Estimates, from a fitted model

Each compound, then its ML-estimated c-axis length [angstroms]
ZnGdTe$_2$O$_5$ (#129): 9.61
Y$_{0.01}$Ce$_{0.99}$Ni$_5$ (#191): 3.982
CoFe$_2$Ta$_2$(PO$_4$)$_6$ (#148): 14.49
Er$_{10}$OCd$_3$ (#194): 6.84
K4Zr2Ge3O12 (R-3c): 11.83
Sn$_{0.25}$Si$_{0.75}$O$_2$ (#136): 5.65
CdS$_{0.98}$O$_{0.02}$F$_{0.06}$ (#186): 8.67
NdCdGe (#189): 4.265